Rough figures, taken from calculations and perturbed at random

compound & symmetry & case & theory & remark & result \\
\hline
monoclinic HfO2 & P21/c & one Al atom in place of a host Hf atom in the first coordination shell of the Y-on-Hf substitution & approximate HSE06 & - & binding energy (positive if they attract) (Al_Hf(-1) + Y_Hf(-1) → Al_Hf–Y_Hf(-2)) -0.18 eV \\
rhombohedral LaAlO3 & - & 1NN complex of Sr on the La sublattice with one Si atom in place of a host Al atom & approximate HSE06 & - & binding energy (attraction positive) for Si_Al(+1) + Sr_La(-1) → Si_Al–Sr_La(0) 0.44 eV \\
wurtzite AlN & P63mc & Ca on Al's site next to Si on Al's site & approximate HSE06 & - & transition level for +2/+1 relative to the VBM 0.44 eV \\
monoclinic Ga2O3 & - & C on O's site next to Mg on Ga's site & approximate HSE06 & the host may rearrange around C_O–Mg_Ga(+3) & binding energy (positive if they attract) (C_O(+4) + Mg_Ga(-1) → C_O–Mg_Ga(+3)) 1.24 eV \\